{"compound": "Cs6Mg2Te9Se2", "space_group": "Cmc21", "method": "ML-HSE", "predicted energy gap [eV]": 1.37}
{"compound": "trigonal cesium nickel iridium chloride CsNiIrCl6", "space_group": "P312", "method": "ML-HSE", "predicted energy gap [eV]": 3.56}
{"compound": "tetragonal Cd2AgBSe4", "space_group": "I-42m", "method": "ML-HSE", "predicted energy gap [eV]": 1.70}
{"compound": "Li10CaIn8TiS20", "space_group": "P2/m", "method": "ML-HSE", "predicted energy gap [eV]": 1.57}
{"compound": "Mg3Zn3As4", "space_group": "Cm", "method": "ML-HSE", "predicted energy gap [eV]": 1.05}
{"compound": "triclinic potassium scandium rhodium oxide K4ScRh3O8", "space_group": "P1", "method": "ML-HSE", "predicted energy gap [eV]": 2.99}
{"compound": "NH4Sc(NH3)F4", "space_group": "C2", "method": "ML-HSE", "predicted energy gap [eV]": 7.93}
{"compound": "Ba2TiIn2Se2O11", "space_group": "P21/c", "method": "ML-HSE", "predicted energy gap [eV]": 4.58}